These calculated values have been blurred a little, so none is exact.

For a system consisting of tetragonal Y2Ge2O7(100) on top of rhombohedral RbLuSe2(0001), the approximate r2SCAN+rVV10 with HSE06 band edges barrier height for holes going from Y2Ge2O7 to RbLuSe2 is about -5.86 eV.
Note on a MoS2/WSe2 heterobilayer: barrier height for electrons going from WSe2 to MoS2 with approximate r2SCAN+rVV10 with HSE06 band edges is -0.6 eV.
The predicted E_CBM - E(2+/1+) for a complex of a Hf-for-Al substitution and the Al vacancy in rhombohedral LaAlO3 (R-3c, #167) (remark: the host may rearrange around Hf_Al–v_Al(+2); the host may rearrange around Hf_Al–v_Al(+1)), using approximate HSE06, is about 4.50 eV.
In the case of the Al0.75Ga0.25As0.6875Sb0.3125/AlAs0.875Sb0.125 heterojunction, pseudomorphic on AlAs0.875Sb0.125(110), the barrier height for holes going from Al0.75Ga0.25As0.6875Sb0.3125 to AlAs0.875Sb0.125 from approximate HSE06 + spin-orbit coupling is 0.37 eV.
Going by approximate HSE06, the ΔE_m for 3D migration for Au diffusing interstitially in orthorhombic YF3 (q=-1) should be 0.9 eV.
Next is the In0.3125Al0.0625Ga0.625As0.625P0.375/GaAs0.1875P0.625Sb0.1875 heterojunction, pseudomorphic on GaAs(001), where approximate HSE06 + spin-orbit coupling puts the barrier height for holes going from In0.3125Al0.0625Ga0.625As0.625P0.375 to GaAs0.1875P0.625Sb0.1875 at about -0.16 eV.
When the Si0.5Ge0.5/Si(001) heterojunction with Zn on an interfacial Ge or Si site (1.69 × 10¹⁴ atoms per square centimeter) (remark: the alloy is an ordered stand-in) is treated with approximate HSE06, the energy change on moving the impurity from the main interface site to the Si site in the bulk of Si0.5Ge0.5 is -0.08 eV.
The approximate r2SCAN number for the ΔE_m for 3D migration of Si diffusing interstitially in rhombohedral LaAlO3 (q=0) (remark: r2SCAN's barrier changed by -0.34 eV from the smaller supercell to the larger, so it may not be converged in the cell's size) is about 1.04 eV.
Approximate HSE06 energy barrier for migration within the (0 0 1) plane for Br diffusing interstitially in bulk 2H-WS2 (q=-1) (remark: r2SCAN's barrier changed by -0.40 eV from the smaller supercell to the larger, so it may not be converged in the cell's size): 1.29 eV.
The E_seg per defect for the cobalt Σ5(210) boundary with an interstitial oxygen impurity at site #1, according to approximate r2SCAN, is -1.1 eV.
We consider Fe in place of Al, Ga or In at the interface of In0.5Al0.5P on In0.5Ga0.5P(001) (1.55×10¹⁴ per cm²), for which the approximate HSE06 partitioning energy (bulk In0.5Al0.5P minus bulk In0.5Ga0.5P) is 0.03 eV.
For vacancy-mediated Ga diffusion on the Si sublattice in 4H-SiC (q=-1, unpaired electrons: 2), the approximate HSE06 maximum saddle-point energy of jumps in which the solute moves is about 4.65 eV.
Question: For N on O's site next to Sn on Hf's site in monoclinic HfO2 (P21/c) (remark: the host may rearrange around N_O–Sn_Hf(+5)), what is the E_CBM - E(5+/4+) in approximate HSE06? Answer: about 5.16 eV.
Our approximate HSE06 estimate of the metastable E_CBM - E(0/1-) for Al on Zr's site next to Y on Zr's site in monoclinic ZrO2 (P21/c) (remark: the host may rearrange around Al_Zr–Y_Zr(0)) is 3.1 eV.
